Neural-network predictions

Q: What does ML-HSE06 with spin–orbit coupling give for the Ga0.875Al0.125N–In0.3125Al0.25Ga0.4375N heterointerface, pseudomorphic on GaN(10−10) (remark: this method failed a lab check)?
A: The VBO (first layer relative to the second layer) is -0.19 eV.

Q: What does ML-r²SCAN+U give for Ni2HfO5 in #69?
A: The effective mass of electrons is 1.43 mₑ.

Q: What does ML-r²SCAN+rVV10 give for InAlMnF6 in #8?
A: The hole mass is 5.4 mₑ.

Task: estimate the ML-r²SCAN+U+rVV10 result for CsWOBr4 in #12.
Answer: hole mass 2.81 mₑ

Task: estimate the ML-DFT (r2SCAN) result for Si(110) with an YAg overlayer.
Answer: specific interfacial energy -0.25 J/m^2

Task: estimate the ML-DFT (r2SCAN) result for HfSiAs in P4/nmm.
Answer: ħω_p 5.14 eV

Q: What does ML-DFT (r2SCAN) give for Ti3Cu4Al2 in #63?
A: The B0 is 139 GPa.

Task: estimate the ML-hybrid DFT (HSE06) result for Al at the Si position in La2Si2O7 (lanthanum disilicate) in #12 (remark: further charges may be stable).
Answer: transition level ε(+1/0) measured from the VBM 0.29 eV

Task: estimate the ML-r²SCAN+U result for Mg2NiNb2O8 in #15.
Answer: effective mass of electrons 4.7 mₑ

Task: estimate the ML-hybrid DFT (HSE06) result for non-crystalline aluminum silicon oxynitride (Si/(Al+Si) = 0.34, N/(N+O) = 0.39) (remark: a learned potential made the glass).
Answer: predicted electronic band gap taking tail states into account 4.15 eV

Q: What does ML-r²SCAN+rVV10 give for non-crystalline silicon aluminum oxynitride (Al/(Si+Al) = 0.13, N/(N+O) = 0.4) (remark: a learned potential made the glass)?
A: The Young's modulus E is 146 GPa.

Task: estimate the ML-r²SCAN+rVV10 result for NaAsBi4 in Cmcm.
Answer: predicted band gap Eg 0.00 eV

Task: estimate the ML-DFT (r2SCAN) result for Ca2Cu2O5 in C2/c.
Answer: predicted band gap Eg 0.74 eV

Task: estimate the ML-DFT (r2SCAN) result for GaN(0001) with an Yb overlayer.
Answer: specific interfacial energy 0.02 J/m^2

Task: estimate the ML-hybrid DFT (HSE06) result for Cl at the S position in YBeS2 in #14 (remark: further charges may be stable).
Answer: transition level ε(+1/0) measured from the VBM 1.41 eV

Task: estimate the ML-r²SCAN+rVV10 with HSE06 band edges result for the 1L SnSe2/Ti(10-11) interface (remark: this method failed a lab check).
Answer: n-SBH 0.39 eV